ML-DFT (r2SCAN) predicts that Cu2Pd3Au2 (Cmmm) has an estimated band gap of 0.0 eV.
ML-r²SCAN+U predicts that Cs3VHf2(BiO4)6 (P-1, No. 2) has an estimated band gap of 1.3 eV.
ML-r²SCAN+rVV10 gives Fr2Cu2Te6Pd (P-1, No. 2) an estimated band gap of 0.4 eV.
ML-DFT (r2SCAN) predicts that RhTaCo (Fddd, No. 70) has an estimated band gap of 0.0 eV.
ML-DFT (r2SCAN) gives LaYW2N6 (P1, No. 1) an estimated band gap of 1.6 eV.
ML-r²SCAN+rVV10 gives ordered Sn0.375Ge0.5Si0.125 (P-43m, No. 215) an estimated band gap of 0.2 eV.
ML-DFT (r2SCAN) gives Sc3(C4O4)2(OH)2 (C2/m, No. 12) an estimated band gap of 2.4 eV.
ML-DFT (r2SCAN) gives Ca2CuP (Amm2) an estimated band gap of 0.0 eV.